Estimated by a model fitted to DFT

1. In0.5Ga0.5As, with In and Ga in alternate (001) planes (the real alloy is mostly random), germanium on the gallium site next to substitutional nickel on the indium sublattice: ML-predicted HSE06 association energy for Ge_Ga(+1) + Ni_In(-1) → Ge_Ga–Ni_In(0) 0.22 eV
2. rhombohedral LaAlO3, 1NN complex of Be at an interstitial site with Be substituting for La: surrogate HSE06 energy lowering upon pairing, Be_La(-1) + Be_i(0) → Be_La–Be_i(-1) 2.13 eV
3. InGaZnO4 (space group P2/m), Be_In-Li_Zn complex, an ordered alloy: ML-estimated HSE06 binding energy of the complex formed via Be_In(-1) + Li_Zn(-1) → Be_In–Li_Zn(-2) -0.27 eV
4. cassiterite (SnO2), Mg replacing a Sn atom paired with S substituting for O: estimated HSE06 energy lowering upon pairing, Mg_Sn(0) + S_O(+4) → Mg_Sn–S_O(+4) 4.92 eV